A fitted model's guesses for materials that may not exist

When tetragonal Zr₃TiS₈ [No. 82] is calculated with ML-r²SCAN+rVV10, the transverse sound speed is 2.5 km/s.